Machine-learning estimates, not calculations

estimated r²SCAN+rVV10 predicts that CaAg(001) (Cmcm)/protactinium(101) (I4/mmm) has a work of separation per unit area of 2.04 J/m^2. estimated r²SCAN+rVV10 predicts that P4/mmm MnAl(201) on Pnma Cr3C2(100) has a work of separation per unit area of 4.42 J/m^2.